Machine-learning estimates, not calculations

ML-r2SCAN predicts that Bi_int with charge +1 in 3C-SiC has a migration enthalpy of 2.48 eV. surrogate HSE06 predicts that P(i) in the +1 charge state in bixbyite Y2O3 has a migration barrier of 1.65 eV. ML-predicted HSE06 gives the In_Hf–V_Hf complex in the -5 charge state in HfO2 (monoclinic) a kinetic barrier to long-range diffusion of 2.4 eV. estimated HSE06 gives Ge_i, q = -2 in ZrO2 (P21/c) (monoclinic) a migration barrier of 1.81 eV. ML-HSE06 gives Cl_i carrying total charge +3 in TiO2 (rutile) a migration barrier of 1.25 eV.